A (410) slab of TiSi in #62 was studied in ML-DFT-r2SCAN, where its work function Φ equals 4.20 eV. Within ML-r2SCAN+rVV10, a (112̄0) slab of MAX-phase Cr₂GaN is found to have a work function Φ of 4.17 eV. A (001) slab of BaLa₂In₃ in #123 was studied in ML-DFT-r2SCAN, where its work function Φ equals 2.03 eV. Within ML-r2SCAN+rVV10, a (010) slab of Rh₅Mo in #65 is found to have a work function Φ of 4.81 eV.